Q: What does ML-r²SCAN give for a neutral Co vacancy in Co4Ni4SbZn7 (P-43m) (Co-rich limit)?
A: The formation energy is 0.23 eV.